Approximate values from a learned model:

When glassy O (ρ = 3.149 g/cm³) is calculated with ML-r2SCAN+rVV10 (remark: a learned potential made the glass), the E is 283 GPa.
When Ba3MgO4 (#63) is calculated with ML-HSE06, the electronic part of the relative permittivity (εel) is 3.61.
We ran ML-r2SCAN on CoRu2Si3 (P212121) and found that its estimated band gap is 0.00 eV.
When amorphous Si49La31Sc20 oxynitride with 39% N is calculated with ML-r2SCAN (remark: a learned potential made the glass), the formation energy per atom is -2.57 eV per atom.
When ZnGe2O5 (#63) is calculated with ML-r2SCAN, quasi-harmonic to first order, the mean linear thermal expansion coefficient at 300 K from r2SCAN is 6.9 ×10⁻⁶ K⁻¹.
We ran ML-r2SCAN on a dilute Y solute in Ta (Im-3m) and found that its impurity solution energy relative to its pure element is 2.10 eV.
We ran ML-r2SCAN on Ba5PdAu4 (P4/mmm) and found that its plasma frequency ωp is 4.39 eV.
When a cubic SrTiO3 (100)/cubic RuTe2 (111) junction is calculated with ML-r2SCAN+rVV10 with HSE06 band edges, the barrier height for holes going from SrTiO3 to RuTe2 is -0.87 eV.